Estimated by a model fitted to DFT

Calculations on B$_{13}$C$_{2}$(0001) (R$\bar{3}$m) on top of yttrium dihydride (111) (Fm$\bar{3}$m) with ML-predicted r2SCAN+rVV10 yield a work of separation of 2.49 J/m².
With ML-predicted r2SCAN+rVV10, we obtain for ErMg(100) (Pm$\bar{3}$m) on top of KGa$_{3}$(112) (I$\bar{4}$m2) (remark: this method failed a lab check: work of separation) a work of separation of 2.15 J/m².
With ML-predicted r2SCAN+rVV10, we obtain for ErMg(110) (Pm$\bar{3}$m) on top of magnesium telluride (11$\bar{2}$0) (P6$_{3}$mc) (remark: this method failed a lab check: work of separation) a work of separation of 1.11 J/m².
Calculations on trinickel phosphide (110) (I$\bar{4}$) on top of dihafnium silicide (211) (I4/mcm) with ML-predicted r2SCAN+rVV10 yield a work of separation of 3.63 J/m².
With ML-predicted r2SCAN+rVV10, we obtain for tin dioxide (100) (P4$_{2}$/mnm) on top of indium(I) iodide (001) (Cmcm) a work of separation of 0.57 J/m².
With ML-predicted r2SCAN+rVV10, we obtain for beryllium(10$\bar{1}$0) (P6$_{3}$/mmc) on top of HgCdO$_{2}$(100) (C2/m) (remark: this method failed a lab check: work of separation) a work of separation of 2.79 J/m².
With ML-predicted r2SCAN+rVV10, we obtain for Ba$_{2}$NF(0001) (R$\bar{3}$m) on top of NaHoS$_{2}$(0001) (R$\bar{3}$m) a work of separation of 0.54 J/m².
Calculations on sodium(110) bonded to osmium dioxide (110) with ML-predicted r2SCAN+rVV10 (remark: this method has passed no lab check, and failed one on pairs that react) yield a work of separation of 1.64 J/m².
Calculations on holmium monosulfide (100) (Fm$\bar{3}$m) on top of potassium fluoride (100) (Fm$\bar{3}$m) with ML-predicted r2SCAN+rVV10 (remark: this method failed a lab check: work of separation) yield a work of separation of 0.81 J/m².
With ML-predicted r2SCAN+rVV10, we obtain for Zr$_{3}$AlN(001) (Cmcm) on top of cadmium sulfide (110) (F$\bar{4}$3m) (remark: this method failed a lab check: work of separation) a work of separation of 2.05 J/m².
With ML-predicted r2SCAN+rVV10, we obtain for calcium(001) bonded to B-terminated hafnium diboride (0001) (remark: this method has passed no lab check, and failed one on pairs that react) a work of separation of 3.6 J/m².
Calculations on lanthanum monosulfide (100) (Fm$\bar{3}$m) on top of neodymium(III) sulfide (101) (Pnma) with ML-predicted r2SCAN+rVV10 (remark: this method failed a lab check: work of separation) yield a work of separation of 0.98 J/m².
With ML-predicted r2SCAN+rVV10, we obtain for Pm-3m Cu3Au(100) on Fm-3m PbSe(110) (remark: this method failed a lab check: work of separation) a work of separation of 1.42 J/m².
With ML-predicted r2SCAN+rVV10, we obtain for PtIn$_{2}$(111) (Fm$\bar{3}$m) on top of Ag$_{2}$BaS$_{2}$(0001) (P$\bar{3}$m1) (remark: this method failed a lab check: work of separation) a work of separation of 1.42 J/m².
Calculations on Zr$_{3}$Si(110) (P4$_{2}$/n) on top of tin tungstate (010) (Pnna) with ML-predicted r2SCAN+rVV10 (remark: this method failed a lab check: work of separation) yield a work of separation of 2.41 J/m².
With ML-predicted r2SCAN+rVV10, we obtain for lithium antimonide (110) (Fm$\bar{3}$m) on top of thallium bromide (110) (Pm$\bar{3}$m) a work of separation of 0.73 J/m².
Calculations on I4/mmm NbGa3(101) on I41/amd TaBO4(110) with ML-predicted r2SCAN+rVV10 (remark: this method failed a lab check: work of separation) yield a work of separation of 1.35 J/m².
Calculations on scandium trialuminide (100) (Pm$\bar{3}$m) on top of manganese bismuth (10$\bar{1}$0) (P6$_{3}$/mmc) with ML-predicted r2SCAN+rVV10 yield a work of separation of 1.44 J/m².
With ML-predicted r2SCAN+rVV10, we obtain for platinum(001) bonded to corundum-structured indium oxide (01$\bar{1}$2) (remark: this method failed a lab check: a work of adhesion's change between two substrates) a work of separation of 2.15 J/m².
Calculations on SrCuAs(10$\bar{1}$2) (P6$_{3}$/mmc) on top of silver gallium selenide (110) (I$\bar{4}$2d) with ML-predicted r2SCAN+rVV10 yield a work of separation of 1.17 J/m².
With ML-predicted r2SCAN+rVV10, we obtain for titanium aluminide (101) bonded to polar orthorhombic hafnia-structured zirconia(110) (remark: this method failed a lab check: a work of adhesion's change between two substrates) a work of separation of 2.02 J/m².
With ML-predicted r2SCAN+rVV10, we obtain for Pm-3n V3Sb(100) on Pbam Ti9Se2(010) a work of separation of 2.91 J/m².
With ML-predicted r2SCAN+rVV10, we obtain for TbMg(100) (Pm$\bar{3}$m) on top of palladium(111) (Fm$\bar{3}$m) a work of separation of 4.22 J/m².
Calculations on HoTl(100) (Pm$\bar{3}$m) on top of Nb$_{6}$C$_{5}$(110) (C2/m) with ML-predicted r2SCAN+rVV10 yield a work of separation of 3.65 J/m².